# Neural-network predictions for materials that may not exist (not calculations)

Task: estimate the ML-r²SCAN result for Al3Fe3SnRh (P-62m).
Answer: permittivity at 633 nm (ε2) 20.3

Q: What does ML-r2SCAN+rVV10 shifted to the HSE06 gap give for C12H12Ge4O4Zn (P-1)?
A: The efficiency of an ideal solar cell 0.5 μm thick by direct absorption is 0.0 %.